Rough figures, taken from calculations and perturbed at random.

Modelling K_i diffusion in orthorhombic yttrium(III) fluoride (Pnma, 1+ charge state) with approximate DFT-r2SCAN, one finds that the upper bound on the 3D migration barrier is 1.87 eV.
As for N migration by the vacancy mechanism in GaP (F-43m, zinc-blende, on P's site, paired with a vacancy of P, charge +1) (remark: At the lowest form or the saddle a carrier is only weakly bound, and spreads over much of the supercell), the highest saddle-point energy for solute jumps with approximate DFT-r2SCAN comes out at 3.3 eV.
The approximate DFT-HSE06 value of the segregation energy relative to bulk silicon for antimony occupying Ge or Si lattice sites at the interface of germanium on (001)-oriented silicon (areal density 1.69 × 10¹⁴ cm⁻²) is 0.08 eV.
Approximate HSE06+SOC conduction band discontinuity ΔEc (positive if higher in InAs) for the CdS0.4375Se0.4375Te0.125/InAs interface, (110) orientation, at the in-plane lattice constant of GaSb (remark: this method failed a lab check: barrier for electrons): about -0.3 eV.
The approximate DFT-r2SCAN result for the ΔEm ([0 0 1] direction) of Cu_i diffusion in α-quartz silicon(IV) oxide (P3221, 1+ charge state) is about 0.29 eV.
Result for Mg replacing Al complexed with C replacing O (Mg_Al–C_O) in alpha-aluminum(III) oxide, approximate DFT-HSE06 level, trap level Et − Ev (+1/+2): 3.57 eV.
Next is S migration by the interstitial mechanism in Si3N4 (P63/m, β-phase, charge -2), where approximate DFT-r2SCAN puts the ΔEm ([0 0 1] direction) at 0.21 eV.
Question: For Al on B's site next to N on B's site in h-BN (P63/mmc), what is the binding energy Eb (Al_B^0 + N_B^0 -> (Al_B-N_B)^0, positive = bound) in approximate DFT-HSE06? Answer: about 0.18 eV.
The entry for S replacing O complexed with Ga replacing Si (S_O–Ga_Si) in α-quartz silicon(IV) oxide (P3221) records the approximate PBE0 trap level Et − Ev (-1/0) as about 3.06 eV.
For C on N's site next to Ca on Ga's site in wurtzite GaN (P63mc) (remark: C_N–Ca_Ga(+4) may not be converged), we find the approximate DFT-HSE06 metastable trap depth Ec − Et (+3/+4) to be about 2.97 eV.
The value we adopt for the approximate DFT-HSE06 metastable trap depth Ec − Et (0/+1) of a H interstitial defect complexed with Zr replacing Sc (H_i–Zr_Sc) in bixbyite scandium sesquioxide is about 4.30 eV.
